At the ML-r2SCAN level, tetragonal Ag1 F6 Pb2 (No. 136) shows a hole eff. mass of 4.8 m_0.